Estimated by a model fitted to DFT

| Formula | Symmetry | Case | Method | Result |
|---|---|---|---|---|
| α-quartz SiO2 | - | Na on the Si site paired with S replacing an O atom | surrogate HSE06 | charge-conserving binding energy for Na_Si(+1) + S_O(+1) → Na_Si–S_O(+2) 6.71 eV |
| monoclinic HfO2 | - | As on O's site next to interstitial O | estimated HSE06 | neutral binding energy 2.71 eV |
| crystalline InGaZnO4, with Ga and Zn ordered in rows | - | complex of substitutional Ta on the Ga sublattice and a vacant Zn site | surrogate HSE06 | binding energy (positive if they attract) (Fermi level at mid-gap) 1.75 eV |
| θ-Al2O3 | C2/m | Ca_Al-Si_Al complex | ML-estimated HSE06 | energy released by the reaction Ca_Al(-1) + Si_Al(+1) → Ca_Al–Si_Al(0) 0.68 eV |
| 2H-AlN | - | Ba on Al's site next to Ti on Al's site | ML-predicted HSE06 | neutral-state association energy 2.98 eV |
| 4H-SiC | - | substitutional B on the Si sublattice next to a F_i interstitial | ML-predicted HSE06 | complex binding energy, B_Si(-1) + F_i(-1) → B_Si–F_i(-2) -0.52 eV |
| Hf0.5Zr0.5O2 in hafnia's polar orthorhombic form, with Hf and Zr in alternate (001) planes | - | 1NN complex of O at an interstitial site with Ga at a site normally held by Zr | surrogate HSE06 | binding energy (attraction positive) for Ga_Zr(-1) + O_i(+2) → Ga_Zr–O_i(+1) 1.12 eV |
| h-BN | P63/mmc | complex of B substituting for N and one La atom in place of a host B atom at nearest-neighbour separation | ML-predicted HSE06 | binding energy of the -1 complex 1.33 eV |